Machine-learning estimates, not calculations

Cu3Au(111) on TaSi2(10−11) (C40 structure) by surrogate r²SCAN+rVV10 (remark: this method has passed no lab check, and failed one on pairs that react) -> W_sep 2.95 J m⁻²
La₁₀Si₈O₃(10-10) (P6/mmm)/Cu₃Ge(100) (Pmmn) by surrogate r²SCAN+rVV10 -> W_sep 2.11 J m⁻²
TiSe(10-10) (P6₃/mmc)/Ta₃B₂(111) (P4/mbm) by surrogate r²SCAN+rVV10 -> W_sep 2.76 J m⁻²
Au(111) (Fm-3m)/Cr(111) (Im-3m) by surrogate r²SCAN+rVV10 -> W_sep 3.42 J m⁻²
Fe₃Al(100) (Fm-3m)/MgGeAs₂(110) (I-42d) by surrogate r²SCAN+rVV10 (remark: this method failed a lab check: work of separation) -> W_sep 2.28 J m⁻²
Li(100) (Im-3m)/SrF₂(111) (Fm-3m) by surrogate r²SCAN+rVV10 (remark: this method failed a lab check: work of separation) -> W_sep 0.61 J m⁻²
PaAs(100) (Fm-3m)/Cu₂S(101) (P4₃2₁2) by surrogate r²SCAN+rVV10 (remark: this method failed a lab check: work of separation) -> W_sep 1.33 J m⁻²
Fddd TiGe2(010) on Pm-3m YbPd(111) by surrogate r²SCAN+rVV10 -> W_sep 2.92 J m⁻²
Sr₃V₂O₈(01-12) (R-3m)/YNiSb(110) (F-43m) by surrogate r²SCAN+rVV10 -> W_sep 1.03 J m⁻²
Pm-3m FeCo(110) on Fm-3m PrH2(111) by surrogate r²SCAN+rVV10 -> W_sep 2.68 J m⁻²
MoP(0001) (P-6m2)/MgB₉N(0001) (R-3m) by surrogate r²SCAN+rVV10 (remark: this method failed a lab check: work of separation) -> W_sep 4.22 J m⁻²
LaRh₂(111) (Fd-3m)/Pr₂O₂S(0001) (P-3m1) by surrogate r²SCAN+rVV10 (remark: this method failed a lab check: work of separation) -> W_sep 1.26 J m⁻²
P4/mmm NbRu(110) on Pnma Cr3C2(001) by surrogate r²SCAN+rVV10 -> W_sep 5.32 J m⁻²
P4/mbm Ta3B2(100) on P-3m1 MgBe2N2(0001) by surrogate r²SCAN+rVV10 (remark: this method failed a lab check: work of separation) -> W_sep 1.48 J m⁻²
CdBr₂(0001) (P6₃mc)/InGaO₃(10-10) (P6₃/mmc) by surrogate r²SCAN+rVV10 -> W_sep 0.25 J m⁻²
Hf₂Si(001) (I4/mcm)/SiO₂(100) (P4₁2₁2) by surrogate r²SCAN+rVV10 (remark: this method failed a lab check: work of separation) -> W_sep 3.09 J m⁻²
LaN(100) (Fm-3m)/MgO₂H₂(0001) (P-3m1) by surrogate r²SCAN+rVV10 -> W_sep 0.91 J m⁻²
P-6m2 WC(10-10) on Cmcm BaPd(010) by surrogate r²SCAN+rVV10 -> W_sep 1.97 J m⁻²
SrPd₂(100) (Fd-3m)/AlInN₂(100) (Pmc2₁) [wurtzite (11-20)] by surrogate r²SCAN+rVV10 (remark: this method failed a lab check: work of separation) -> W_sep 2.16 J m⁻²
Pt(110) (Fm-3m)/KH(100) (Fm-3m) by surrogate r²SCAN+rVV10 (remark: this method failed a lab check: work of separation) -> W_sep 2.27 J m⁻²
Ag(001) on MnP-structured NiGe(210) by surrogate r²SCAN+rVV10 (remark: this method has passed no lab check, and failed one on pairs that react) -> W_sep 1.88 J m⁻²
TiB(001) (Pnma)/CdTe(110) (F-43m) by surrogate r²SCAN+rVV10 (remark: this method failed a lab check: work of separation) -> W_sep 1.66 J m⁻²
Ca₂SnO₄(101) (Pbam)/RuSi(110) (P2₁3) by surrogate r²SCAN+rVV10 -> W_sep 1.72 J m⁻²
Al(110) (Fm-3m)/KH(100) (Fm-3m) by surrogate r²SCAN+rVV10 (remark: this method failed a lab check: work of separation) -> W_sep 0.64 J m⁻²
I4/mcm Co2B(101) on Fm-3m NiSi2(111) by surrogate r²SCAN+rVV10 -> W_sep 4.04 J m⁻²
Zr(0001) (P6₃/mmc)/TaN(100) (Fm-3m) by surrogate r²SCAN+rVV10 -> W_sep 3.53 J m⁻²
MoP₂(021) (Cmc2₁)/DyH₂(111) (Fm-3m) by surrogate r²SCAN+rVV10 -> W_sep 2.06 J m⁻²
In(001) (I4/mmm)/Ti₃O(10-10) (P-31c) by surrogate r²SCAN+rVV10 -> W_sep 2.55 J m⁻²
Ta₅Si₃(101) (I4/mcm)/Sn(100) (I4₁/amd) by surrogate r²SCAN+rVV10 -> W_sep 2.61 J m⁻²
TiC(100) (Fm-3m)/Ag₃Sn(001) (Pmmn) by surrogate r²SCAN+rVV10 -> W_sep 1.6 J m⁻²
LaTaO₄(100) (P2₁/c)/CaTiO₃(100) (Pnma) by surrogate r²SCAN+rVV10 -> W_sep 1.17 J m⁻²
Hf₂S(10-12) (P6₃/mmc)/PdSb₂(100) (Pa-3) by surrogate r²SCAN+rVV10 -> W_sep 2.58 J m⁻²